Task: estimate the ML-DFT-r2SCAN result for a (212)-oriented Dy₂Re₃Si₅ surface (P4/mnc).
Answer: surface energy 1.9 J/m²

Task: estimate the ML-r2SCAN+rVV10 result for the (001) surface of Tl2TeS3 (C2/c).
Answer: surface energy 0.3 J/m²

Task: estimate the ML-DFT-r2SCAN result for a (112)-oriented La₂PdZn₃Ga₄ surface (P-4m2).
Answer: surface energy 1.1 J/m²

Task: estimate the ML-r2SCAN+rVV10 result for the (111) surface of Cu2ZnSiTe3S (Cm).
Answer: surface energy 0.5 J/m²